- Sc2Ti6N7 (space group Fm-3m): ML-r²SCAN predicted electronic band gap 0.00 eV
- (211)-oriented AuSc₄SeS₂ surface (space group P2/m, No. 10): ML-r²SCAN E_vac − EF 3.22 eV